Surrogate-model predictions

## film of cubic BeSe(100) on rhombohedral CdCN2(01-12)
estimated r²SCAN+rVV10 results
separation work: 1.02 J/m2

## film of tetragonal Ta2Se(001) on thortveitite-type In2Si2O7(110)
estimated r²SCAN+rVV10 results
remark: this method failed a lab check: work of separation
separation work: 0.56 J/m2

## film of cubic MgAu(111) on triclinic Ca2V2O7(100)
estimated r²SCAN+rVV10 results
remark: this method failed a lab check: work of separation
separation work: 1.25 J/m2

## Fm-3m Ag(111) on Pm-3m NiAl(110)
estimated r²SCAN+rVV10 results
separation work: 2.37 J/m2

## film of hexagonal AlB2(10-12) on cubic TiN(100)
estimated r²SCAN+rVV10 results
separation work: 1.86 J/m2

## film of cubic ZrIr3(111) on α2-Ti3Al(0001)
estimated r²SCAN+rVV10 results
separation work: 5.66 J/m2

## film of bcc Cr(110) on tetragonal PrSF(001)
estimated r²SCAN+rVV10 results
remark: this method failed a lab check: work of separation
separation work: 1.84 J/m2

## film of rhombohedral CsICl2(10-11) on orthorhombic Ag2BaSnS4(010)
estimated r²SCAN+rVV10 results
separation work: 0.5 J/m2

## R-3m PdCoO2(0001) on Pnma Cd2GeAs4(100)
estimated r²SCAN+rVV10 results
remark: this method failed a lab check: work of separation
separation work: 3.04 J/m2

## interface between Ca(001) and YTaO4(−111)
estimated r²SCAN+rVV10 results
remark: this method failed a lab check: a work of adhesion's change between two substrates
ideal work of separation (W_sep): 1.13 J/m2

## Pm-3m Ni3Si(111) on Cmcm Ca3VN3(010)
estimated r²SCAN+rVV10 results
remark: this method failed a lab check: work of separation
separation work: 1.37 J/m2

## P4/mmm FePt(101) on C2/c CaAl4O7(100)
estimated r²SCAN+rVV10 results
remark: this method failed a lab check: work of separation
separation work: 0.8 J/m2

## Pm-3m FeCo(110) on Im-3m Li(111)
estimated r²SCAN+rVV10 results
separation work: 2.29 J/m2

## I41/amd YSi2(103) on R-3m Bi3Se4(0001)
estimated r²SCAN+rVV10 results
separation work: 0.71 J/m2

## film of cubic YH2(111) on cubic C(110)
estimated r²SCAN+rVV10 results
remark: this method failed a lab check: work of separation
separation work: 2.95 J/m2

## film of rhombohedral Ni3C(10-14) on CaCu5-type ThIr5(0001)
estimated r²SCAN+rVV10 results
separation work: 4.61 J/m2

## film of monoclinic TaS3(10-2) on orthorhombic Ba2ZnAs2(010)
estimated r²SCAN+rVV10 results
remark: this method failed a lab check: work of separation
separation work: 0.56 J/m2

## film of cubic CoSi(111) on cubic Rb2S(111)
estimated r²SCAN+rVV10 results
remark: this method failed a lab check: work of separation
separation work: 0.57 J/m2

## film of tetragonal Ti5Se4(110) on tetragonal Ti2N(111)
estimated r²SCAN+rVV10 results
separation work: 2.06 J/m2

## Im-3m Fe(100) on Fm-3m Th(110)
estimated r²SCAN+rVV10 results
separation work: 3.54 J/m2

## interface between Ir(001) and Ti-ended Ti5Si3(10−11)
estimated r²SCAN+rVV10 results
remark: this method has passed no lab check, and failed one on pairs that react
ideal work of separation (W_sep): 6.02 J/m2

## P-6m2 NbN(10-11) on Pm-3m HoTl(100)
estimated r²SCAN+rVV10 results
separation work: 3.39 J/m2

## film of tetragonal WSi2(110) on tetragonal SrMoO4(001)
estimated r²SCAN+rVV10 results
remark: this method failed a lab check: work of separation
separation work: 1.04 J/m2

## I41/amd Sn(100) on Fm-3m Au(110)
estimated r²SCAN+rVV10 results
separation work: 1.86 J/m2

## film of hexagonal Hf3Al3C5(0001) on hexagonal Pd2Si(0001)
estimated r²SCAN+rVV10 results
separation work: 3.41 J/m2

## film of hexagonal ScAl3C3(0001) on hexagonal GaN(0001)A
estimated r²SCAN+rVV10 results
separation work: 3.71 J/m2

## film of rock-salt HoN(100) on cubic ScN(100)
estimated r²SCAN+rVV10 results
separation work: 1.09 J/m2

## film of hexagonal NbN(10-11) on bcc Ta(110)
estimated r²SCAN+rVV10 results
separation work: 4.62 J/m2

## Hf(0001) on C(110) (diamond structure)
estimated r²SCAN+rVV10 results
remark: this method failed its lab check
ideal work of separation (W_sep): 5.8 J/m2

## film of cubic V3Ge(111) on hexagonal Pd2Si(0001)
estimated r²SCAN+rVV10 results
separation work: 4.65 J/m2

## film of tetragonal Ta2Si(112) on foordite SnNb2O6(001)
estimated r²SCAN+rVV10 results
remark: this method failed a lab check: work of separation
separation work: 2.46 J/m2

## P4/mmm TiAl(110) on P63/mmc Nb2GaC(0001)
estimated r²SCAN+rVV10 results
separation work: 4.45 J/m2